Estimates from a network trained on simulations for possibly hypothetical materials.

Calculations on the a-SiO2/a-HfO2 interface with Lu–Gd oxide interlayer (cation ratio 75:25) with ML-DFT-r2SCAN (remark: a learned potential made the glass; this method failed a lab check; the HfO2 is largely crystalline) yield a ΔVt of -0.292 V.

With ML-DFT-r2SCAN, we obtain for amorphous SiO2/HfO2 with an oxide layer of 75% Eu and 25% Sr (remark: a learned potential made the glass; this method failed a lab check; the HfO2 is largely crystalline) a ΔVt of -0.622 V.

Calculations on the amorphous SiO2/HfO2 interface with 3.6×10¹⁴ cations per cm² (50% Dy, 50% Zr) added as an oxide layer with ML-DFT-r2SCAN (remark: a learned potential made the glass; this method failed a lab check; the HfO2 is largely crystalline) yield a ΔVt of -0.233 V.

With ML-DFT-r2SCAN, we obtain for the a-SiO2/a-HfO2 interface with Al–Te oxide interlayer (cation ratio 50:50) (remark: a learned potential made the glass; this method failed a lab check; the HfO2 is largely crystalline) a ΔVt of -0.374 V.

Calculations on amorphous SiO2/HfO2 with an oxide layer of 50% Mo and 50% Ta with ML-DFT-r2SCAN (remark: a learned potential made the glass; this method failed a lab check; the HfO2 is largely crystalline) yield a ΔVt of -0.286 V.

Calculations on the a-SiO2/a-HfO2 interface with Ba–Tb oxide interlayer (cation ratio 75:25) with ML-DFT-r2SCAN (remark: a learned potential made the glass; this method failed a lab check; the HfO2 is largely crystalline) yield a ΔVt of -1.164 V.

Calculations on SiO2/HfO2 (amorphous, dipole layer: Bi oxide, cation dose: 3.6×10¹⁴/cm²) with ML-DFT-r2SCAN (remark: a learned potential made the glass; this method failed a lab check; the HfO2 is largely crystalline) yield a ΔVt of -0.719 V.

Calculations on the a-SiO2/a-HfO2 interface with La–Sc oxide interlayer (cation ratio 75:25) with ML-DFT-r2SCAN (remark: a learned potential made the glass; this method failed a lab check; the HfO2 is largely crystalline) yield a ΔVt of -0.540 V.

Calculations on the a-SiO2/a-HfO2 interface with V–Sc oxide interlayer (cation ratio 50:50) with ML-DFT-r2SCAN (remark: a learned potential made the glass; this method failed a lab check; the HfO2 is largely crystalline) yield a ΔVt of -0.156 V.

With ML-DFT-r2SCAN, we obtain for the a-SiO2/a-HfO2 interface with Sc–Lu oxide interlayer (cation ratio 75:25) (remark: a learned potential made the glass; this method failed a lab check; the HfO2 is largely crystalline) a ΔVt of -0.145 V.

Calculations on a-SiO2/PoO_x/a-HfO2 with ML-DFT-r2SCAN (remark: a learned potential made the glass; this method failed a lab check; the HfO2 is largely crystalline) yield a ΔVt of -0.844 V.

Calculations on the a-SiO2/a-HfO2 interface with Ho–Y oxide interlayer (cation ratio 75:25) with ML-DFT-r2SCAN (remark: a learned potential made the glass; this method failed a lab check; the HfO2 is largely crystalline) yield a ΔVt of -0.352 V.